Estimated by a model fitted to DFT

surrogate r2SCAN run on SiC, Nb_C-V_C pair in the 0 charge state, 3C finished: migration enthalpy = 5.57 eV
surrogate HSE06 run on LaAlO3 (R-3c), interstitial cobalt diffusion, rhombohedral, charge 0 finished: rate-limiting migration barrier = 1.44 eV